A machine-learned model estimated all of the following values to approximate the stated functional; they are not calculations or measurements. Some random noise has been added.

The binding energy (drop in energy from two distant neutral defects to one neutral pair) that estimated HSE06 assigns to a complex of the In-on-Si substitution and one Ta atom in an interstitial position at nearest-neighbour separation in 4H-SiC is 3.0 eV.
The estimated HSE06 result for the complex binding energy (sum of the two neutral formation energies minus that of the neutral pair) of the Se monovacancy and an extra Cu atom on the monolayer on neighbouring sites in monolayer MoSe2 is 2.6 eV.
We report the estimated HSE06 binding energy for a pair of adjacent defects in zinc-blende AlAs comprising Ge occupying one Al site and a vacancy left by a missing As atom (remark: all defects neutral) as about 1.2 eV.
When Ti at an interstitial site next to one Na atom in an interstitial position in GaN (P63mc) is treated with estimated HSE06, the binding energy (drop in energy from two distant neutral defects to one neutral pair) is 1.3 eV.
The estimated HSE06 neutral-pair binding energy for a defect pair in CdTe (F-43m) with Ba at a site normally held by Cd next to Sb at a site normally held by Cd is 0.4 eV.
Applied to the Zr-on-Ga substitution as a nearest neighbour of one W atom in place of a host Ga atom in GaAs (F-43m), estimated HSE06 gives the pair binding strength (energy by which the neutral pair lies below its separate neutral constituents) as about 0.5 eV.
In the estimated HSE06 description of the As-on-O substitution directly beside a single Fe interstitial in CeO2 (Fm-3m), the neutral-state binding energy is about 2.5 eV.
